Surrogate-model predictions

Formula, Method, Work of separation (WoS) [J/m^2]
orthorhombic ZrSi₂(001) covered by tetragonal NbIr(101), estimated r²SCAN+rVV10, 3.79